Task: estimate the ML-r²SCAN with spin–orbit coupling result for CaMg14ZnO16 (space group No. 47).
Answer: conduction spin splitting 0.0 meV

Task: estimate the ML-r²SCAN with spin–orbit coupling result for Sr3Y2Mo3O6N6 (space group No. 206).
Answer: conduction spin splitting 0.0 meV

Q: What does ML-r²SCAN with spin–orbit coupling give for Dy2Te4O11 (space group No. 15)?
A: The conduction spin splitting is 0.0 meV.

Task: estimate the ML-r²SCAN with spin–orbit coupling result for MgH30C22O14 (space group No. 15).
Answer: conduction spin splitting 0.0 meV

Task: estimate the ML-r²SCAN with spin–orbit coupling result for KCdZnCl5 (space group C2/c).
Answer: conduction spin splitting 0.0 meV

Q: What does ML-r²SCAN with spin–orbit coupling give for K2TiSb2O6 (space group No. 12)?
A: The conduction spin splitting is 0.0 meV.

Task: estimate the ML-r²SCAN with spin–orbit coupling result for PtGe3Si2 (space group No. 1).
Answer: conduction spin splitting 4.0 meV

Q: What does ML-r²SCAN with spin–orbit coupling give for CH4BaGe6O4 (space group No. 2)?
A: The conduction spin splitting is 0.0 meV.

Q: What does ML-r²SCAN with spin–orbit coupling give for KAcSe2 (space group R-3m)?
A: The conduction spin splitting is 0.0 meV.

Task: estimate the ML-r²SCAN with spin–orbit coupling result for RaAs3 (space group No. 12).
Answer: conduction spin splitting 0.0 meV

Task: estimate the ML-r²SCAN with spin–orbit coupling result for Li4CaN3H3 (space group No. 44).
Answer: conduction spin splitting 0.0 meV

Task: estimate the ML-r²SCAN with spin–orbit coupling result for K3NpO4(OH)2 (space group Pccn).
Answer: conduction spin splitting 0.0 meV

Task: estimate the ML-r²SCAN with spin–orbit coupling result for Na2SnBrCl3 (space group No. 44).
Answer: conduction spin splitting 48.9 meV

Task: estimate the ML-r²SCAN with spin–orbit coupling result for Zr7SiO16 (space group No. 1).
Answer: conduction spin splitting 2.5 meV

Q: What does ML-r²SCAN with spin–orbit coupling give for CaAgInF6 (space group No. 102)?
A: The conduction spin splitting is 0.0 meV.

Q: What does ML-r²SCAN with spin–orbit coupling give for Tl2PtSiS4 (space group No. 140)?
A: The conduction spin splitting is 0.0 meV.